crystal	space group	functional	remark	result
NaVO(PO4)	P21/c	ML-r2SCAN+U and HSE06	-	low-frequency dielectric constant 11.6
arsenic(01-12)–ML α-In2Se3 (octahedral indium down) interface	-	ML-r2SCAN+rVV10	-	unrelaxed work of adhesion 0.35 J/m^2
(Al,Y)Ox-inserted amorphous SiO2/HfO2 (inserted cations: 50% Al, 50% Y)	-	ML-r²SCAN	a learned potential made the glass; this method failed a lab check; the HfO2 is largely crystalline	change in threshold voltage -0.171 V
B2CuFe2O7	R32	ML-r2SCAN+U	without LO-TO splitting	top zone-centre optical mode 1319 cm⁻¹